Machine-learning estimates, not calculations

diamond cubic elemental silicon, substitutional Bi adjacent to an interstitial Cu atom by estimated hybrid DFT (HSE06) => binding energy (positive if they attract) (Bi_Si(+1) + Cu_i(0) → Bi_Si–Cu_i(+1)) 0.02 eV
ordered Hf₀.₅Zr₀.₅O₂ [Pc], interstitial Cu atom adjacent to an interstitial K atom, an ordered alloy by estimated hybrid DFT (HSE06) => binding energy (positive if they attract) (Cu_i(-1) + K_i(+1) → Cu_i–K_i(0)) 0.53 eV
α-aluminum(III) oxide, P atom occupying an O lattice site adjacent to a Sn atom occupying an Al lattice site by surrogate hybrid DFT (HSE06) => binding energy (positive if they attract) (P_O(+4) + Sn_Al(+1) → P_O–Sn_Al(+5)) -1.21 eV
zinc-blende aluminium arsenide, As vacancy adjacent to an interstitial H atom by ML-predicted hybrid DFT (HSE06) => binding energy (positive if they attract) (between neutral defects) 2.81 eV